ML-DFT (r2SCAN) predicts that ScAl9Ga3B4W4 (P3m1) has a lowest plasmon of 18.9 eV.